Estimates for ideal, clean interfaces

| Compound | Functional | Work per unit area to separate the interface into two free surfaces [J m-2] |
|---|---|---|
| perovskite GdScO3(100)/tetragonal BaTiO3(110) junction | estimated r2SCAN+rVV10 | 2.7 |
| TiO2(101) (P42/mnm)/triclinic HfZrO4(101) [baddeleyite (-101)] junction | estimated r2SCAN+rVV10 | 1.94 |
| hexagonal Tc(10-11)/anti-ThCr2Si2-type Gd2BiO2(103) junction | estimated r2SCAN+rVV10 | 2.75 |
| cubic PtAl(110)/C40 TaGe2(10-10) junction | estimated r2SCAN+rVV10 | 3.45 |